Output of a DFT surrogate for possibly hypothetical materials

[ML-DFT-r2SCAN] cubic In2Si2Se7 in P213 (remark: without LO-TO splitting): highest zone-center phonon frequency = 463 cm⁻¹
[ML-DFT-r2SCAN] orthorhombic Sr2Nd2O5 in Cmce (remark: without LO-TO splitting): highest zone-center phonon frequency = 555 cm⁻¹
[ML-DFT-r2SCAN] orthorhombic BaLa2O4 in Fddd (remark: without LO-TO splitting): highest zone-center phonon frequency = 524 cm⁻¹
[ML-DFT-r2SCAN] Ag2HfSiO5 in P4/nmm (remark: without LO-TO splitting): highest zone-center phonon frequency = 968 cm⁻¹
[ML-DFT-r2SCAN] rhombohedral Be3SrIrO6 in R-3c (remark: without LO-TO splitting): highest zone-center phonon frequency = 942 cm⁻¹
[ML-DFT-r2SCAN] monoclinic Na2Zn(AsO4)(OH) in P21/c (remark: without LO-TO splitting): highest zone-center phonon frequency = 3582 cm⁻¹
[ML-r2SCAN+rVV10] rhombohedral NaPrS2 in R-3m (remark: without LO-TO splitting): highest zone-center phonon frequency = 264 cm⁻¹
[ML-r2SCAN+rVV10] monoclinic Ba8Ca3Ga6P2N12 in Cm (remark: without LO-TO splitting): highest zone-center phonon frequency = 784 cm⁻¹
[ML-DFT-r2SCAN] hexagonal ScIr2 in P6/mmm (remark: without LO-TO splitting): highest zone-center phonon frequency = 254 cm⁻¹
[ML-DFT-r2SCAN] Y5Pd2Zn in I4/mcm (remark: without LO-TO splitting): highest zone-center phonon frequency = 183 cm⁻¹
[ML-DFT-r2SCAN] GdBO3 in R-3c (remark: without LO-TO splitting): highest zone-center phonon frequency = 1281 cm⁻¹
[ML-r2SCAN+rVV10] cubic Zn3BeSe4 in P-43m (remark: without LO-TO splitting): highest zone-center phonon frequency = 459 cm⁻¹
[ML-PBEsol+U] MgNi2W3O12 in P-1 (remark: without LO-TO splitting): highest zone-center phonon frequency = 930 cm⁻¹
[ML-DFT-r2SCAN] monoclinic RhAgZn4 in C2/m (remark: without LO-TO splitting): highest zone-center phonon frequency = 226 cm⁻¹
[ML-DFT-r2SCAN] rhombohedral Al16Zn3In2Fe9 in R3m (remark: without LO-TO splitting): highest zone-center phonon frequency = 411 cm⁻¹
[ML-r2SCAN+rVV10] tetragonal BePt2S3 in I-4m2 (remark: without LO-TO splitting): highest zone-center phonon frequency = 598 cm⁻¹
[ML-r2SCAN+rVV10] orthorhombic Ca2MgAsP in Cmc21 (remark: without LO-TO splitting): highest zone-center phonon frequency = 341 cm⁻¹
[ML-r2SCAN0] orthorhombic K3Sc(BO3)2 in Pnnm (remark: without LO-TO splitting): highest zone-center phonon frequency = 1389 cm⁻¹
[ML-r2SCAN+rVV10] Ag2Ga2TeSe3 in C2 (remark: without LO-TO splitting): highest zone-center phonon frequency = 244 cm⁻¹
[ML-DFT-r2SCAN] Tb2Ho2TeSeO4 in P4/nmm (remark: without LO-TO splitting): highest zone-center phonon frequency = 633 cm⁻¹
[ML-r2SCAN+U] orthorhombic Ba4InScV2O12 in Cmmm (remark: without LO-TO splitting): highest zone-center phonon frequency = 812 cm⁻¹
[ML-DFT-r2SCAN] Ba2Nb5S9 in P4/mmm (remark: without LO-TO splitting): highest zone-center phonon frequency = 415 cm⁻¹
[ML-r2SCAN+U] monoclinic CuLa2O6·4H2O in C2/c (remark: without LO-TO splitting): highest zone-center phonon frequency = 3775 cm⁻¹
[ML-r2SCAN+U] orthorhombic Zn2BAl3Te8 in Pbam (remark: without LO-TO splitting): highest zone-center phonon frequency = 516 cm⁻¹
[ML-DFT-r2SCAN] Mg2BeBN3 in P63/mmc (remark: without LO-TO splitting): highest zone-center phonon frequency = 1844 cm⁻¹
[ML-DFT-r2SCAN] K2CdSiS4 in Pnnm (remark: without LO-TO splitting): highest zone-center phonon frequency = 563 cm⁻¹
[ML-r2SCAN+rVV10] BaBiSe2F in P4/nmm (remark: without LO-TO splitting): highest zone-center phonon frequency = 291 cm⁻¹
[ML-PBEsol+U] rhombohedral Ba3CaHfO6 in R-3c (remark: without LO-TO splitting): highest zone-center phonon frequency = 598 cm⁻¹
[ML-DFT-r2SCAN] tetragonal Na5Gd4Si4O16F in I-4 (remark: without LO-TO splitting): highest zone-center phonon frequency = 986 cm⁻¹
[ML-r2SCAN+U] monoclinic FeBiO4 in C2/m (remark: without LO-TO splitting): highest zone-center phonon frequency = 658 cm⁻¹
[ML-r2SCAN+rVV10] orthorhombic Ba2SrThTe7 in Imm2 (remark: without LO-TO splitting): highest zone-center phonon frequency = 187 cm⁻¹
[ML-DFT-r2SCAN] trigonal CuAlSn2P4 in P-3 (remark: without LO-TO splitting): highest zone-center phonon frequency = 415 cm⁻¹